Output of a DFT surrogate for known or invented materials.

ML-DFT-r2SCAN gives Fe7AlC2 [P3m1] a formation enthalpy of 0.0 eV/atom.

ML-DFT-r2SCAN predicts that Ga₆OZr₁₀ [P3̄1m] has a G of 70 GPa.

ML-DFT-HSE06 predicts that a-Al₂₄.₇Si₁₀.₁Ti₂.₆O₆₂.₅ (remark: a learned potential made the glass) has a predicted Eg including tail states of 4.6 eV.

ML-r2SCAN+rVV10 predicts that a (012)-oriented Ga₃GeSr₂ surface [Fmmm] has a surface energy γ of 1.0 J/m^2.

an ML model of the study of adsorption in HSE06 (starting from r2SCAN's structures) gives a (101̄0)-oriented C₂NbTa₂Zn surface [P6₃/mmc] an Ead of H using HSE06 of -0.8 eV.

an ML model of a dielectric-dependent hybrid with spin–orbit coupling predicts that KSb₀.₇₅Ta₀.₂₅O₃/Pb₀.₅Sr₀.₅SnO₃, pseudomorphic on KTa₀.₇₅Nb₀.₂₅O₃(001) (remark: this method failed a lab check) has a VBM of the first layer relative to the second layer of -1.1 eV.

ML-r2SCAN+rVV10 with HSE06 band edges gives a substitutional N impurity at the S site (NS) in B₁₅Cu₁₆S₃₂Tl [P4̄] (remark: further charges may be stable) a charge-state transition level (0/-) referenced to the VBM of 0.2 eV.

ML-DFT-r2SCAN predicts that Hg₂La₃Pb [P3̄m1] has a G of 20 GPa.

ML-r2SCAN+U gives As₃O₈Sr [C2/m] a G of 34 GPa.

ML-DFT-r2SCAN gives a (110)-oriented Fe₅LaP₃ surface [Cmcm] a workfunction of 3.2 eV.

ML-r2SCAN+rVV10 with HSE06 band edges predicts that an Al-on-Ag antisite (AlAg) in AgAlSTe [I2₁2₁2₁] (optimal growth conditions for forming the defect) (remark: further charges may be stable) has a defect formation energy with EF halfway between the VBM and CBM of 1.6 eV.

an ML model of a dielectric-dependent hybrid with spin–orbit coupling predicts that β-Al₁.₅In₀.₂₅Ga₀.₂₅O₃/β-Ga₀.₇₅Al₁.₂₅O₃, pseudomorphic on β-Al₀.₅Ga₁.₅O₃(010) (remark: this method failed a lab check) has a VBM of the first layer relative to the second layer of -0.1 eV.

ML-r2SCAN+rVV10 gives the WSSe monolayer (Se side down)/Mg(0001) interface a Wad (unrelaxed) of 0.4 J/m^2.

ML-DFT-r2SCAN gives the (102) surface of Ti2TaRh3 [P4/mmm] a surface energy γ of 2.2 J/m^2.

ML-DFT-r2SCAN gives amorphous Nb46Si32Ge22 oxide (remark: a learned potential made the glass) a low-frequency dielectric constant of 9.

ML-r2SCAN+rVV10 with HSE06 band edges predicts that Si on Ga's site in Ag2Ga2TeS3 [C2] (in the growth that favours it most) (remark: further charges may be stable) has a defect formation energy with EF halfway between the VBM and CBM of 0.5 eV.